Throughout this document, values are a machine-learned model's estimates of what the named functional would produce, not calculations or measurements. Some random noise has been added.

Within the surrogate HSE06 approximation, the binding energy (drop in energy from two distant neutral defects to one neutral pair) for one Sn atom in place of a host Si atom and an interstitial Pd atom in adjacent positions in the silicon lattice takes the value about 0.6 eV.
Density functional theory with surrogate r2SCAN puts the separation energy per unit area (after relaxation, impurity kept on the side that minimizes the energy) for a layer of Pd(111) on a substrate of WO3(010) (monoclinic tungsten trioxide structure) with an amount of S equivalent to 0.71 ML sandwiched between them (remark: not checked against measurements) at 0.2 J/m².
Checked the surrogate r2SCAN relaxed separation energy per unit area for an overlayer of Cd(0001) on YTaO4(-111) (M′-fergusonite structure) with 5.8e14 O atoms per square centimetre at the buried interface (remark: not checked against measurements) and got 0.77 J/m².
The entry for the Mo(110)-on-TaN(11-20) (ε-TaN structure) interface carrying B at an areal density of 2.6 nm^-2 (remark: not checked against measurements) records the surrogate r2SCAN relaxed separation work as 2.44 J/m2.
The surrogate r2SCAN+rVV10 result for the relaxed work of separation (cost per unit area of detaching the film, with the impurity on the more favourable face) of TiAl(101) in contact with TaN-ended ε-Fe2N-type Ta2N(11-21) across an interface containing 7.8e14 atoms/cm² of Cr (remark: this method has passed no lab check, and failed one on pairs that react) is 4.1 J/m2.
For Ag at a site normally held by In as a nearest neighbour of the O_i defect in zinc-blende InP, surrogate HSE06 gives the neutral-pair binding energy (positive when the pair is more stable than its separate neutral parts) as 0.29 eV.
In the case of the TiAl(101)/olivine-type BeAl2O4(101) boundary decorated with Zr at a dose of 7.1e14 cm^-2 (remark: not checked against measurements), the film-substrate work of separation (including relaxation, with the impurity remaining on the surface where it is more stable) from surrogate r2SCAN is 1.8 J/m2.
Surrogate HSE06 | the 1NN complex of Y at a site normally held by Ge with an interstitial Ta atom in SiGe (F-43m) | pair dissociation energy (energy needed to split the neutral pair into isolated neutral defects) | 2.2 eV
Q: What is the surrogate HSE06 defect binding energy (pair and separate parts all uncharged, positive means bound) for Zr substituting for Ge with substitutional Cu on the Si site as its nearest neighbour in SiGe, ordered as zinc blende (the real alloy is random)? A: 1.3 eV.
The short answer is that the surrogate HSE06 cumulative binding energy for the Be3BV complex in silicon (remark: all defects neutral) is 5.09 eV.
With surrogate r2SCAN, the relaxed work of separation (impurity left on the energetically preferred surface) for the La(111)/fluorite-type CaF2(110) interface with 1.40 ML of S (remark: not checked against measurements) is 0.71 J/m2.
Estimated dopant segregation energy for the Mg-on-Si substitution at the junction of Er5Si3 and Si(111) (remark: an idealized interface) (surrogate r2SCAN): -2.9 eV.
In the surrogate HSE06 description of silicon containing one Au atom in an interstitial position attached to a vacant site bordered by two C in substitutional positions (remark: all defects neutral), the binding energy of the added interstitial is 4.56 eV.
